1. Ga9Ir6Mg3Mn2Si6 (P4/nmm): ML-r²SCAN resistivity times mean free path along best axis 25.7 ×10⁻¹⁶ Ω m²
2. AgGaIn5Rh9Ta6 (R3): ML-r²SCAN resistivity times mean free path along best axis 45.8 ×10⁻¹⁶ Ω m²
3. SeAl3 (P63/mmc): ML-r²SCAN resistivity times mean free path along best axis 9.1 ×10⁻¹⁶ Ω m²
4. Au8Sn3Y3 (C2/m): ML-r²SCAN resistivity times mean free path along best axis 15.4 ×10⁻¹⁶ Ω m²
5. Ru2Si7Zr3 (P2/m): ML-r²SCAN resistivity times mean free path along best axis 21.1 ×10⁻¹⁶ Ω m²
6. Al20Mg2Pt6Re (P-1): ML-r²SCAN resistivity times mean free path along best axis 19.7 ×10⁻¹⁶ Ω m²
7. Al5In5Ir6La2 (Pnma): ML-r²SCAN resistivity times mean free path along best axis 23.1 ×10⁻¹⁶ Ω m²
8. BCaIn7Y5 (P-4m2): ML-r²SCAN resistivity times mean free path along best axis 21.4 ×10⁻¹⁶ Ω m²